Estimated by a model fitted to DFT

crystal & method & remark & work of separation [J/m2] \\
\hline
Pm-3m YZn(110) on Pca21 ZrO2(110) & ML-r2SCAN+rVV10 & this method failed a lab check: work of separation & 2.8 \\
NbB(010) (CrB structure)–Ti(0001) interface & ML-r2SCAN+rVV10 & this method has passed no lab check, and failed one on pairs that react & 4.6 \\
NbAs(101)/SrO$_{2}$(001) & ML-r2SCAN+rVV10 & this method failed a lab check: work of separation & 1.9 \\
Ca3PN(110) [Pm-3m]/Rb2PtCl6(100) [Fm-3m] stack & ML-r2SCAN+rVV10 & - & 1 \\